Machine-learning estimates, not calculations

{"formula": "Pnma PtSi(100) on Cmcm CaSO4(100)", "xc": "ML-r2SCAN+rVV10", "remark": "this method failed a lab check: work of separation", "work of separation [J/m²]": 0.73}
{"formula": "C15 PrMg₂(111) on cubic Fe(111)", "xc": "ML-r2SCAN+rVV10", "work of separation [J/m²]": 3.06}
{"formula": "hexagonal Ta₂AlC(0001) on rhombohedral RbDyS₂(0001)", "xc": "ML-r2SCAN+rVV10", "remark": "this method failed a lab check: work of separation", "work of separation [J/m²]": 0.39}
{"formula": "interface between Re(0001) and WO₃(001)", "xc": "ML-r2SCAN+rVV10", "remark": "this method failed a lab check: a work of adhesion's change between two substrates", "work of separation [J/m²]": 1.13}